Estimated by a model fitted to DFT

{"formula": "MgO", "sg": "Fm-3m", "case": "H_i defect adjacent to one N atom in an interstitial position", "xc": "surrogate HSE06", "remark": "shallow levels aren't counted", "transition level above valence band (0/-2) [eV]": 5.91}
{"formula": "ZrSiO4", "sg": "I41/amd", "case": "As substituting for Si next to interstitial H", "xc": "ML-predicted HSE06", "remark": "shallow levels aren't counted", "ε(0/-2) − E_V [eV]": 5.27}
{"formula": "monoclinic HfO2", "sg": "P21/c", "case": "substitutional As on the O site paired with O at a site normally held by Hf at nearest-neighbour distance", "xc": "ML-estimated HSE06", "remark": "shallow levels aren't counted", "location of ε(-2/-3) above the valence band edge [eV]": 3.77}
{"formula": "rutile SnO2", "case": "nearest-neighbor pair of Si substituting for Sn and La substituting for Sn", "xc": "ML-HSE06", "binding energy associated with La_Sn(-1) + Si_Sn(0) → La_Sn–Si_Sn(-1) [eV]": 0.52}
{"formula": "bixbyite In2O3", "case": "O_i defect in the first coordination shell of a single La atom replacing In", "xc": "ML-estimated HSE06", "remark": "shallow levels aren't counted", "location of ε(+1/0) above the valence band edge [eV]": 1.01}
{"formula": "zinc-blende ZnSe", "sg": "F-43m", "case": "nearest-neighbor pair of interstitial lithium and zirconium replacing a zinc atom", "xc": "ML-predicted HSE06", "fixed-charge binding energy (q = +3) [eV]": -0.72}
{"formula": "CaF2", "case": "Br(i) in the +3 charge state, fluorite-type", "xc": "ML-estimated r2SCAN", "migration barrier [eV]": 1.99}
{"formula": "alpha-Al2O3", "case": "Ti_Al-Cu_i complex", "xc": "ML-estimated HSE06", "remark": "shallow levels aren't counted", "+3/+2 charge-state transition energy above the VBM [eV]": 2.1}
{"formula": "SiGe, ordered as zinc blende (the real alloy is random)", "case": "interstitially diffusing Co in the +1 charge state", "xc": "surrogate HSE06", "migration energy [eV]": 0.62}
{"formula": "C", "sg": "Fd-3m", "case": "Bi on C's site next to S on C's site", "xc": "surrogate HSE06", "remark": "shallow levels aren't counted", "location of ε(-1/-2) above the valence band edge [eV]": 5.06}
{"formula": "quartz (SiO2)", "sg": "P3221", "case": "complex of arsenic substituting for oxygen and a Cu_i interstitial", "xc": "estimated HSE06", "charge-neutral pair binding energy [eV]": 4.62}
{"formula": "zinc-blende GaP", "case": "In on the Ga sublattice in the first coordination shell of the N_i defect", "xc": "surrogate HSE06", "binding energy when E_F lies at the conduction band's bottom [eV]": 0.06}
{"formula": "Si", "sg": "Fd-3m", "case": "Cu_Si with a neighbouring V_Si in charge state +1, diamond-cubic", "xc": "ML-estimated HSE06", "kinetic barrier to long-range diffusion [eV]": 1.26}
{"formula": "wurtzite ZnO", "case": "complex of a Sc_Zn substitution and interstitial Zn", "xc": "ML-HSE06", "binding energy (positive if they attract) (Sc_Zn(+1) + Zn_i(+2) → Sc_Zn–Zn_i(+3)) [eV]": -0.93}
{"formula": "β-Ga2O3", "case": "Sn_Ga-F_i pair", "xc": "ML-estimated HSE06", "Fermi-level-dependent binding energy at the host's own trapped hole's level [eV]": -0.31}
{"formula": "TiSi2", "case": "substitutional Pt on the Si sublattice diffusing with a Si vacancy, C54", "xc": "surrogate r2SCAN", "hopping barrier for long-range diffusion [eV]": 1.4}
{"formula": "wurtzite AlN", "case": "Co atom at an interstitial site paired with a Cr interstitial", "xc": "surrogate HSE06", "remark": "shallow levels aren't counted", "+3/+2 ionization level above the VBM [eV]": 1.28}
{"formula": "β-Si3N4", "sg": "P63/m", "case": "single Se atom replacing N immediately neighbouring the Ca_Si substitutional defect", "xc": "ML-predicted HSE06", "binding energy, neutral complex from neutral partners [eV]": 5.02}
{"formula": "crystalline InGaZnO4, with Ga and Zn ordered in rows", "case": "W_Ga substitutional defect immediately neighbouring Ca occupying one In site", "xc": "surrogate HSE06", "energy released by the reaction Ca_In(-1) + W_Ga(+2) → Ca_In–W_Ga(+1) [eV]": 0.67}
{"formula": "monoclinic ZrO2", "case": "interstitial H next to interstitial Na", "xc": "ML-predicted HSE06", "remark": "shallow levels aren't counted", "position of the +2/0 level above the VBM [eV]": 3.73}
{"formula": "hexagonal La2O3", "case": "Cl on O's site next to Ge on La's site", "xc": "estimated HSE06", "remark": "shallow levels aren't counted", "+4/+2 transition level relative to the CBM (downward) [eV]": 4.89}
{"formula": "4H-SiC", "case": "B on C's site next to In on Si's site", "xc": "surrogate HSE06", "binding energy (positive if they attract) (between neutral defects) [eV]": 1.39}
{"formula": "cubic InP", "sg": "F-43m", "case": "nearest-neighbour configuration of substitutional Ga on the P site and Se occupying one P site", "xc": "ML-estimated HSE06", "binding energy (positive if they attract) (Ga_P(-2) + Se_P(+1) → Ga_P–Se_P(-1)) [eV]": 0.53}
{"formula": "zinc-blende GaAs", "case": "single F interstitial and substitutional N on the As site on neighbouring sites", "xc": "ML-predicted HSE06", "binding energy evaluated at the valence band's top [eV]": 0.53}